Machine-learning estimates, not calculations

{"compound": "monoclinic HfO2", "system": "barium replacing a hafnium atom paired with an extra, interstitial iron atom", "method": "surrogate HSE06", "binding energy (positive if they attract) (Fermi level at the conduction band's bottom) [eV]": -0.02}